| Crystal | Symmetry | Method | Estimated least direct gap with spin-orbit coupling [eV] |
|---|---|---|---|
| rhombohedral HfRb8O6 | R-3 | ML-HSE | 2.78 |
| rhombohedral NaCs2I3F12 | R-3m | ML-HSE | 4.22 |